Surrogate-model predictions for known or invented materials:

| Compound | Symmetry | System | Theory | Remark | Result |
|---|---|---|---|---|---|
| Sr3MgSn2O8 | C2/c | - | ML-r2SCAN | without LO-TO splitting | maximum zone-center phonon frequency (no LO-TO splitting) 725 1/cm |
| HfS4 | R-3m | S vacancy | ML-r²SCAN+rVV10 with HSE06 band edges | further charges may be stable | acceptor ionization energy (-/0) 1.4 eV |